A fitted model's guesses for real and hypothetical materials (not first-principles results):

ML-DFT-r2SCAN run on orthorhombic SiMo4CF4 (Pnnm) finished: vibrational free energy at 100 K = 55.8 meV/atom